Approximate values from a learned model for known or invented materials (not calculations).

We ran ML-r2SCAN+rVV10 on amorphous Co47Mg34Al19 oxide (remark: a learned potential made the glass) and found that its formation energy is -2.43 eV atom⁻¹.
When amorphous Ga–Zn–O (27.6 at.% Ga, 15.5 at.% Zn and 56.9 at.% O) is calculated with ML-r2SCAN+rVV10 (remark: a learned potential made the glass), the formation energy is -1.86 eV atom⁻¹.
When amorphous SiBP (atomic ratio Si:B:P = 16:71:13) is calculated with ML-r²SCAN (remark: a learned potential made the glass), the formation energy is 0.07 eV atom⁻¹.
We ran ML-r2SCAN+rVV10 on amorphous Ge97Al3 oxynitride with 8% N (remark: a learned potential made the glass) and found that its formation energy is -1.61 eV atom⁻¹.
We ran ML-r2SCAN+rVV10 on amorphous AgAsP (atomic ratio Ag:As:P = 19:13:68) (remark: a learned potential made the glass) and found that its formation energy is 0.12 eV atom⁻¹.
When amorphous P43Zr43Al14 oxide is calculated with ML-r2SCAN+rVV10 (remark: a learned potential made the glass), the formation energy is -3.08 eV atom⁻¹.
When amorphous Fe62La38 oxide is calculated with ML-r2SCAN+rVV10 (remark: a learned potential made the glass), the formation energy is -2.80 eV atom⁻¹.
When amorphous Si–K–B–Na–O (24.9 at.% Si, 9.5 at.% K, 3.6 at.% B, 1.6 at.% Na and 60.6 at.% O) is calculated with ML-r2SCAN+rVV10 (remark: a learned potential made the glass), the formation energy is -2.81 eV atom⁻¹.
When amorphous Si92Ni8 oxynitride with 46% N is calculated with ML-r2SCAN+rVV10 (remark: a learned potential made the glass), the formation energy is -1.93 eV atom⁻¹.
We ran ML-r2SCAN+rVV10 on amorphous AlBH (atomic ratio Al:B:H = 34:37:29, 2.467 g/cm3) (remark: a learned potential made the glass) and found that its formation energy is 0.06 eV atom⁻¹.
We ran ML-r2SCAN+rVV10 on amorphous Ge–Zr–O (24.3 at.% Ge, 9 at.% Zr and 66.7 at.% O) (remark: a learned potential made the glass) and found that its formation energy is -2.21 eV atom⁻¹.
When amorphous As10Sb10Se80 is calculated with ML-r2SCAN+rVV10 (remark: a learned potential made the glass), the formation energy is 0.01 eV atom⁻¹.
When amorphous Al–Sc–Si–O (23.5 at.% Al, 11.4 at.% Sc, 4.3 at.% Si and 60.9 at.% O) is calculated with ML-r2SCAN+rVV10 (remark: a learned potential made the glass), the formation energy is -3.36 eV atom⁻¹.
When amorphous Si81Fe19 oxynitride with 64% N is calculated with ML-r2SCAN+rVV10 (remark: a learned potential made the glass), the formation energy is -1.56 eV atom⁻¹.
We ran ML-r2SCAN+rVV10 on amorphous Al–Ta–O (22.4 at.% Al, 12.6 at.% Ta and 65 at.% O) (remark: a learned potential made the glass) and found that its formation energy is -3.13 eV atom⁻¹.
We ran ML-r2SCAN+rVV10 on amorphous Sn46Al35Ga19 oxide (remark: a learned potential made the glass) and found that its formation energy is -2.24 eV atom⁻¹.